Estimated by a model fitted to DFT

cubic MgPd (111) on an orthorhombic Fe3C (010) substrate was studied in ML-estimated r2SCAN+rVV10, where its work of separation equals 2.89 J/m^2. body-centered cubic Li (100) on a cubic Ta3Al2C (100) substrate was studied in ML-estimated r2SCAN+rVV10, where its work of separation equals 2.47 J/m^2. P3121 GeO2(01-11) on Pnnm FeP2(010) was studied in ML-estimated r2SCAN+rVV10, where its work of separation equals 1.52 J/m^2. Within ML-estimated r2SCAN+rVV10, orthorhombic AuSn4 (001) on a trigonal Co2AlSi2 (0001) substrate is found to have a work of separation of 1.69 J/m^2. Within ML-estimated r2SCAN+rVV10, tetragonal Nb5Se4 (110) on a hexagonal Zn (0001) substrate is found to have a work of separation of 1.03 J/m^2. Within ML-estimated r2SCAN+rVV10, cubic YIr2 (111) on a rutile-type RuO2 (101) substrate is found to have a work of separation of 4 J/m^2. tetragonal CoPt (101) on a rhombohedral ScBO3 (10-11) substrate was studied in ML-estimated r2SCAN+rVV10 (remark: this method failed a lab check: work of separation), where its work of separation equals 0.61 J/m^2. tetragonal Zr2Ni (211) on a rhombohedral Bi (01-12) substrate was studied in ML-estimated r2SCAN+rVV10, where its work of separation equals 2.48 J/m^2. Within ML-estimated r2SCAN+rVV10, CsCl-type TiRe (110) on a monoclinic CuAl (11-2) substrate is found to have a work of separation of 4.18 J/m^2. Within ML-estimated r2SCAN+rVV10, tetragonal CuInS2 (110) on a hexagonal CrSi2 (10-10) substrate is found to have a work of separation of 1.68 J/m^2. Within ML-estimated r2SCAN+rVV10, P-6m2 MoP(0001) on P63/mmc Mg(0001) is found to have a work of separation of 3.35 J/m^2. Within ML-estimated r2SCAN+rVV10, CuAu(101) on LiF(110) (rock salt structure) (remark: this method failed a lab check: a work of adhesion's change between two substrates) is found to have a work of separation of 0.54 J/m^2.